Estimated by a model fitted to DFT

Formula & Symmetry & System & Functional & Migration barrier [eV] \\
\hline
SiC & F-43m & P diffusing interstitially, 3C, neutral charge state & surrogate r2SCAN & 1.46 \\
SnO2 & P42/mnm & Re diffusing interstitially, rutile, 2+ charge state & surrogate r2SCAN & 1.35 \\
Si & Fd-3m & Y migration by the interstitial mechanism, diamond-cubic, charge +1 & ML-r2SCAN & 1.66 \\
Al2O3 & R-3c & Sb migration by the interstitial mechanism, corundum, charge +3 & ML-predicted r2SCAN & 3.17 \\
BAs & F-43m & Si diffusing interstitially, zinc-blende, neutral charge state & surrogate HSE06 & 1.11 \\
GaSb & F-43m & diffusion of the Mo_Ga-Vac_Ga complex, zinc-blende, 2- charge state & ML-predicted r2SCAN & 1.88 \\
YOF & R-3m & Zr migration by the interstitial mechanism, rhombohedral, charge +2 & ML-predicted r2SCAN & 2.08 \\
Cu2O & Pn-3m & Mn diffusing interstitially, cuprite, 3+ charge state & ML-estimated r2SCAN & 0.62 \\
CdTe & F-43m & Pd diffusing interstitially, zinc-blende, 2+ charge state & ML-predicted HSE06 & 0.68 \\
LiTaO3 & R3c & Pd diffusing interstitially, rhombohedral, 2+ charge state & ML-predicted r2SCAN & 1.74 \\
AlN & P63mc & Sc migration by the interstitial mechanism, wurtzite, charge +1 & ML-predicted r2SCAN & 1.67 \\
BeO & P63mc & As diffusing interstitially, wurtzite, 3+ charge state & surrogate r2SCAN & 2.08 \\
Sc2O3 & Ia-3 & F migration by the interstitial mechanism, bixbyite, charge +1 & ML-estimated r2SCAN & 2.28 \\
GaN & P63mc & Mo migration by the interstitial mechanism, wurtzite, charge +1 & ML-estimated r2SCAN & 1.3 \\
HfO2 & P21/c & vanadium diffusing interstitially, monoclinic, 5+ charge state & ML-HSE06 & 2.18 \\
ZnSe & F-43m & W diffusing interstitially, zinc-blende, 3+ charge state & ML-estimated HSE06 & 1.36 \\
TiC & Fm-3m & F diffusing interstitially, rock-salt & ML-r2SCAN & 2.74 \\
Y2O3 & Ia-3 & Ar diffusing interstitially, bixbyite, neutral charge state & ML-r2SCAN & 1.38 \\
TiO2 & P42/mnm & diffusion of the Ba_Ti-Vac_Ti complex, rutile, 6- charge state & ML-predicted r2SCAN & 2.18 \\
ZnO & P63mc & Zr diffusing interstitially, wurtzite, 2+ charge state & ML-r2SCAN & 1.14 \\
ZrO2 & P42/nmc & Pt migration by the interstitial mechanism, tetragonal, charge 0 & ML-estimated HSE06 & 1.51 \\
HfSiO4 & I41/amd & C diffusing interstitially, zircon-type, 2+ charge state & surrogate r2SCAN & 1.79 \\
ZrSiO4 & I41/amd & Al diffusing interstitially, zircon-type, 1+ charge state & surrogate r2SCAN & 0.54 \\
GaP & F-43m & Nb diffusing interstitially, zinc-blende, 1+ charge state & estimated r2SCAN & 1.31 \\
CaF2 & Fm-3m & Ge diffusing interstitially, fluorite-type, 2+ charge state & ML-HSE06 & 1.72 \\
GaAs & F-43m & W diffusing interstitially, zinc-blende, 2+ charge state & ML-r2SCAN & 1.37 \\
Ge & Fd-3m & diffusion of the Ru_Ge-Vac_Ge complex, diamond-cubic, 2+ charge state & surrogate r2SCAN & 1.65 \\
LaAlO3 & R-3c & Au migration by the interstitial mechanism, rhombohedral, charge +1 & ML-predicted r2SCAN & 1.12 \\
NiSi2 & Fm-3m & Mg migration by the vacancy mechanism, fluorite-type, on Si's site, paired with a vacancy of Si & ML-r2SCAN & 1.95 \\
InGaAs2 & P-4m2 & W diffusing interstitially, ordered zinc-blende, 6+ charge state & ML-estimated HSE06 & 2.11 \\
Ga2O3 & C2/m & Sb diffusing interstitially, β-phase, 1+ charge state & ML-estimated r2SCAN & 0.55 \\
In2O3 & Ia-3 & diffusion of the P_O-Vac_O complex, bixbyite, 1+ charge state & estimated HSE06 & 2.26 \\